We used a machine-learned model to estimate what the named method would give for every value below; these are not calculations or measurements. Some random noise has been added.

The ML-predicted HSE06 prediction for the E_bind for neutral pair from neutral constituents (positive = bound) of a complex of a substitutional In atom and the H interstitial in Ge is about 1.47 eV.
For a system consisting of the defect in Si (elemental silicon) made by adding an extra Ru atom between lattice sites to a complex of one vacancy and four Sn on adjoining lattice sites, the ML-predicted HSE06 trap binding energy (last interstitial only, all species neutral, positive if trapped) is 1.89 eV.
Evaluating the incremental binding energy (separate cluster and interstitial minus the combined complex, all neutral) for Pt at an interstitial site attached to a vacancy whose nearest neighbours include two Mg in diamond cubic Si with ML-predicted HSE06 gives 2.5 eV.
With the ML-predicted HSE06 functional, the capture energy (drop in energy on adding one neutral interstitial to the neutral cluster) for a cluster of four Se substituted next to a vacancy in silicon after capturing H at an interstitial site works out to 1.4 eV.
When Ti on Si's site next to interstitial Fe in diamond cubic Si (Fd-3m) is treated with ML-predicted HSE06, the binding energy (neutral defects, > 0 is attractive) is about 1.9 eV.
As for Co on Ge's site next to interstitial Pt in diamond-cubic Ge (Fd-3m), the association energy for neutral defects (positive if bound) with ML-predicted HSE06 comes out at 1.3 eV.
Checked the ML-predicted HSE06 cumulative binding energy for a vacancy whose nearest neighbours include three Bi and one Be in α-germanium (remark: all defects neutral) and got 5.7 eV.
Modelling the Au$_\text{i}$–Zn$_\text{i}$ center in diamond cubic silicon with ML-predicted HSE06, one finds that the E$_{bind}$ (energy released on pairing) for neutral defects is 1.8 eV.
With exchange and correlation described by ML-predicted HSE06, the complex binding energy for neutral pair from neutral constituents (positive = bound) for the Ni–Zr complex (Ni_Si–Zr_Si) in diamond cubic Si is 1.87 eV.
Question: For a complex of an Y substitutional and a Ge substitutional (Y_Si–Ge_Si) in silicon-I, what is the Eb (neutral defects, positive if bound) in ML-predicted HSE06? Answer: 0.2 eV.
For the H–Li complex ($\mathrm{H_{i}}$–$\mathrm{Li_{Si}}$) in zinc-blende SiGe (an ordered alloy), the ML-predicted HSE06 binding energy E$_b$ (positive if bound) for neutral defects is 1.96 eV.
With exchange and correlation described by ML-predicted HSE06, the interstitial trapping energy (energy before capture minus energy after, neutral charge states throughout) for Si containing an extra H atom between lattice sites attached to the dopant-decorated vacancy Ge3V is 2.6 eV.
With the ML-predicted HSE06 functional, the binding energy (positive if they attract) (between neutral defects) for the (Pt_Ge–F_i) defect complex in zinc blende SiGe (F-43m, an ordered alloy) works out to about 0.63 eV.
For the calcium–magnesium complex (Ca_Si–Mg_Ge) in zinc-blende SiGe (alloy in an ordered configuration), the E_b (positive = bound) for neutral defects at the ML-predicted HSE06 level of theory is 2.10 eV.
The entry for an interstitial Hf atom bound to a vacancy decorated with one Bi on adjacent substitutional sites in Si-I (remark: all defects neutral) records the ML-predicted HSE06 interstitial trapping energy as 3.6 eV.
For the binding energy (isolated defects minus complex) for neutral pair from neutral constituents for substitutional Hf on the Ge site neighboring substitutional Bi on the Si site in zincblende Si0.5Ge0.5 (an ordered alloy), the ML-predicted HSE06 value is about 1.64 eV.
Evaluating the E_bind (> 0 is attractive) for neutral defects for the S–Au complex (S_Ge–Au_i) in zinc-blende Si0.5Ge0.5 (an ordered alloy) with ML-predicted HSE06 gives 1.4 eV.
